ML estimates for possibly hypothetical materials (not first-principles results):

Calculations on tetragonal Ge₂IrNb [#123] with ML-r²SCAN yield an elastic stiffness C11 of 296 GPa.